Wherever a method is named below, the value is a machine-learned estimate of what it would give, not a calculation or measurement. Some random noise has been added.

Within ML-DFT (r2SCAN), the relaxed interfacial work of separation for a layer of RuAl(110) on a substrate of ScB2(10-11) with 4.8 atoms/nm² of H sandwiched between them (remark: not checked against measurements) comes to 2.3 J m⁻².
The ML-r2SCAN+rVV10 number for the interfacial work of separation of baddeleyite-structured HfO2(-111) covered first with B at a dose of 1.3e15 cm^-2 and then with Rh(001) (remark: this method failed a lab check: a work of adhesion's change between two substrates) is 1.3 J m⁻².
For the Pt(111)/La-ended La2SiO5(010) stack with O at a dose of 3.2e14 cm^-2 between the layers (remark: this method failed a lab check: a work of adhesion's change between two substrates), the ML-r2SCAN+rVV10 relaxed work of separation (impurity left on the energetically preferred surface) is 1.5 J m⁻².
For the film-substrate work of separation (including relaxation, with the impurity remaining on the surface where it is more stable) for a film of Ca(001) on B-ended ZrB2(0001) with Mn at 1.57 monolayer coverage at the interface (remark: this method has passed no lab check, and failed one on pairs that react), the ML-r2SCAN+rVV10 value is 3.04 J m⁻².
The table lists the ML-r2SCAN+rVV10 relaxed work of separation for the interface between TiN(001) and RuSi(110) containing Mg at an areal density of 13.0 nm^-2 (remark: this method has passed no lab check, and failed one on pairs that react) as 1.4 J m⁻².
With exchange and correlation described by ML-DFT (r2SCAN), the relaxed work of adhesion for an interface holding N at an areal density of 4.6 nm^-2 between Ta(110) and MgAl2O4(001) (remark: not checked against measurements) is 0.54 J m⁻².
The impurity-modified work of separation for Al3Sc(111)/AlF3(01-12) with a sheet density of 4.2e14 C atoms per cm² between film and substrate (remark: this method failed a lab check: a work of adhesion's change between two substrates), according to ML-r2SCAN+rVV10, is 0.8 J m⁻².
Based on ML-DFT (r2SCAN), the work of separation for an interface holding 8.7 F atoms per square nanometre between Cr(110) and rock salt-structured TaN(001) (remark: not checked against measurements) is estimated at 0.77 J m⁻².
